Estimated by a model fitted to DFT

According to ML-predicted DFT-r2SCAN, P migration by the interstitial mechanism in HfZrO4 [Pc] (ordered ferroelectric, charge +1) has a migration barrier of 1.03 eV. At the estimated DFT-HSE06 level, the In_Hf-O_Hf complex in baddeleyite-type HfO2 shows a binding energy (energy released on pairing) for In_Hf^{-1} + O_Hf^{0} -> (In_Hf-O_Hf)^{-1} of 0.32 eV. At the ML-predicted DFT-HSE06 level, the Br_O-Mn_i complex in B1 MgO (remark: shallow levels aren't counted) shows a (+4/+3) charge transition level above the VBM of 1.31 eV. At the ML-estimated DFT-HSE06 level, Hf on Si's site next to interstitial Mn in beta-Si3N4 [P63/m] shows a binding energy (energy released on pairing) for Hf_Si^{-2} + Mn_i^{-1} -> (Hf_Si-Mn_i)^{-3} of 0.31 eV. At the ML-DFT-HSE06 level, the Hf_Ga-C_i complex in wurtzite GaN [P63mc] (remark: shallow levels aren't counted) shows a (0/−1) charge transition level below the CBM of 0.01 eV. According to ML-predicted DFT-HSE06, Zn on Mo's site next to interstitial K in 2H-MoS2 [P63/mmc] (remark: shallow levels aren't counted) has a (−1/−2) charge transition level above the VBM of 0.79 eV. According to surrogate DFT-r2SCAN, C hopping between interstitial positions in zinc-blende ZnSe [F-43m] (q = -2) has a migration barrier of 0.98 eV. According to estimated DFT-HSE06, the Mg_Be-Na_Be complex in wurtzite BeO has a binding energy (energy released on pairing) for Mg_Be^{0} + Na_Be^{-1} -> (Mg_Be-Na_Be)^{-1} of 0.01 eV. According to estimated DFT-r2SCAN, Lu migration by the vacancy mechanism in C [Fd-3m] (diamond-cubic, on C's site, paired with a vacancy of C, charge +1) has a migration barrier of 10.02 eV. According to estimated DFT-HSE06, B hopping between interstitial positions in β-Ga2O3 [C2/m] (q = +1) has a migration barrier of 1.22 eV. At the ML-estimated DFT-HSE06 level, the Na_In-V_In complex in CuAu-I ordered In0.5Ga0.5As [P-4m2] (chemically ordered alloy) (remark: shallow levels aren't counted) shows a (−1/−2) charge transition level above the VBM of 0.46 eV. At the ML-estimated DFT-HSE06 level, the C_Sr-Na_Sr complex in tetragonal SrTiO3 [I4/mcm] shows a binding energy (energy released on pairing) for Fermi level at the host's own trapped hole's level of 0.21 eV. At the ML-DFT-HSE06 level, the Fe_B-V_As complex in cubic BAs (remark: shallow levels aren't counted) shows a (0/−1) charge transition level above the VBM of 0.97 eV. At the surrogate DFT-HSE06 level, Ga on Ge's site next to interstitial K in zinc-blende SiGe [F-43m] (an ordered alloy) shows a binding energy (energy released on pairing) for Ga_Ge^{-1} + K_i^{+1} -> (Ga_Ge-K_i)^{0} of 0.49 eV. According to ML-predicted DFT-HSE06, the Lu_Si-Sr_Si complex in alpha-quartz SiO2 has a binding energy (energy released on pairing) for neutral pair from neutral constituents of -0.21 eV. At the surrogate DFT-HSE06 level, the Al_Si-Nb_Si complex in Si2N2O [Cmc21] shows a binding energy (energy released on pairing) for Al_Si^{-1} + Nb_Si^{0} -> (Al_Si-Nb_Si)^{-1} of 0.08 eV.